- Na4In3GaO8 in R-3m: ML-r²SCAN low-frequency dielectric constant 10.7
- SrCaSi2P4 in I-4: ML-r²SCAN low-frequency dielectric constant 18.2